Estimated by a model fitted to DFT

Task: estimate the surrogate HSE06 result for a complex of an extra, interstitial C atom and a Ni interstitial in wurtzite ZnO.
Answer: reaction energy gain for C_i(0) + Ni_i(+1) → C_i–Ni_i(+1) 0.63 eV